Properties predicted by machine learning for real and hypothetical materials (not first-principles results)

[ML-r2SCAN] Al8CaCe3Ni4 (C2): density = 5.12 g cm⁻³
[ML-r2SCAN] Pt6Rh2Zr3 (P-1): density of states at the Fermi level with spin-orbit coupling = 0.532 per eV per atom
[ML-r2SCAN+rVV10] C2/c Pd5B2(100) on Fm-3m LaSe(100): ΔΦ (Pd5B2 relative to LaSe) = 2.36 eV
[ML-r2SCAN] MgNb2O9Ra3 (P-3m1): band gap Eg neglecting spin-orbit coupling (r2SCAN) = 3.27 eV
[ML-r2SCAN+rVV10] P63/mmc GaSe(0001) on Pm-3m BaSnO3(110): interfacial dipole energy = -0.13 eV
[ML-r2SCAN] Nd12O20S15Sm8 (Amm2): polaron effective mass m*p (electron) = 1.02 m0
[ML-r2SCAN+SOC] Ba2CaO6P2 (R-3m): CB spin-splitting coefficient α = 0.0000 eV Å
[ML-r2SCAN] O9PbSi4 (C2): pressure derivative of the band gap = 37 meV/GPa
[ML-r2SCAN+rVV10] Sr6SbTe2I3 (C2/m): atomization energy per atom = 3.65 eV per atom
[ML-r2SCAN+U] CrO6Sb2 (C2/c): logarithmic derivative of the magnetic moment with respect to volume = 0.13
[ML-r2SCAN] Al10In2Yb (Cmcm): ε2^inter(3 eV) = 11.3
[ML-r2SCAN] Sm2Be2GeO7 (P-421m): highest figure of merit for piezoelectric energy harvesting = 0.69 GPa
[ML-r2SCAN+rVV10 shifted to the HSE06 gap] C11H12ClN3O (P-1): static refractive index n(0) = 1.79
[ML-r2SCAN] Ca2ErGa2Mg2PdPt2 (Pmm2): spectral reflectance R(λ) at 650 nm = 64.5 %
[ML-r2SCAN] C3Mn2Sc4Zn3 (C2/c): net magnetic moment μ = 0.001 μB per atom
[ML-r2SCAN+U] GeO4V2 (Fd-3m): transverse speed of sound = 3.90 km/s
[ML-r2SCAN] BaBi2Pt9 (R-3m): spectral position of the reflectivity minimum = 583 nm
[ML-r2SCAN+U+rVV10] TlFeCl3 (thallium iron trichloride) (Pnma): Debye temperature from the mean lattice vibrational frequency = 258 K
[ML-r2SCAN] IrZn5 (Cmmm): mean sound velocity vm = 2.40 km/s
[ML-r2SCAN+U] CsF11FeGaW (P2_1): splitting between the top valence band and the next same-spin band = 0.008 eV
[ML-r2SCAN, against HSE06's band edges] ZnIn2GeN4 (I-42m), Mg on In's site: depth of the deepest CTL from the closest band edge = 0.264 eV
[ML-HSE06+SOC] Ga0.25In0.75As/AlP0.125As0.875, (110) orientation, at the in-plane lattice constant of InP: predicted band gap Eg of AlAs0.875P0.125 = 1.72 eV
[ML-r2SCAN] F2O7Si2SrY2 (P-1), (010) surface: direction-averaged surface stress (tensile positive) = 1.00 N/m
[ML-r2SCAN] Au4Mg5Pt (P4/mmm): ε2^inter(1 eV) = 29.6